YbAuSi (P6_3/mmc, hexagonal) by ML-r2SCAN meta-GGA => modulus of rigidity 41 GPa
KAg7Rh8S16 (Cm, monoclinic), Ac on the K site by ML-HSE06 hybrid DFT (remark: further charges may be stable) => trap level Et − Ev (+/0) 1.3 eV
CaZr0.75Hf0.25O3–La0.5Y0.5ScO3 heterointerface, pseudomorphic on SrTiO3(001) by an ML model of a dielectric-dependent hybrid + SOC (remark: this method failed a lab check) => conduction band offset of La0.5Y0.5ScO3 with respect to CaZr0.75Hf0.25O3 0.6 eV
HgCdS (Hg content 50%)–InAs heterointerface, pseudomorphic on GaSb(001) by ML-HSE06 + SOC (remark: this method failed a lab check) => valence band offset of Hg0.5Cd0.5S with respect to InAs -0.7 eV
PdCu47Ta6 (P-6, hexagonal), (0001) surface plane by ML-r2SCAN meta-GGA => surface formation energy 1.7 J/m^2
glassy As42Te35Ge23 by ML-HSE06 hybrid DFT (remark: a learned potential made the glass) => estimated Eg (without band tails) 1.4 eV
Rb2HgGeTe4 (Pmn2_1, orthorhombic) by ML-r2SCAN+rVV10 => modulus of rigidity 8 GPa
TiNb4Sb2C4 (I-4m2, tetragonal) by ML-r2SCAN meta-GGA => average linear thermal expansion coefficient at 300 K 6 ×10⁻⁶ K⁻¹
chalcopyrite BeGeAs2, Au on the Be site, growth conditions giving the lowest defect formation energy by ML-r2SCAN with HSE06 band edges (remark: further charges may be stable) => ΔHf (EF = E_VBM + Eg/2) 1.1 eV
glassy Sc0.46Ge0.34Y0.2O0.84N0.56 by ML-r2SCAN meta-GGA (remark: a learned potential made the glass) => energy of formation (E_form) -2.3 eV per atom
BaGe2O4 (P3, trigonal), Ba vacancy, growth conditions giving the lowest defect formation energy by ML-r2SCAN with HSE06 band edges (remark: further charges may be stable) => ΔHf (EF = E_VBM + Eg/2) 2.3 eV
Si10C11 (Cc, monoclinic) by ML-r2SCAN meta-GGA => modulus of rigidity 198 GPa
Ru3Ni/a-HfO2 by ML-r2SCAN meta-GGA (remark: a learned potential made the glass) => rigid work of separation 2.0 J/m^2
BaZrO3–SrTiO3 heterointerface, pseudomorphic on Sr0.5Pb0.5SnO3(001) by an ML model of a dielectric-dependent hybrid + SOC (remark: this method failed a lab check) => valence band offset of BaZrO3 with respect to SrTiO3 -0.8 eV
Gd3TcO7 (Amm2, orthorhombic), Gd vacancy by ML-r2SCAN with HSE06 band edges (remark: further charges may be stable) => trap level Et − Ev (0/-) 0.8 eV
Cr9O14 (R32) by ML-r2SCAN+U and HSE06 => static dielectric constant κ 11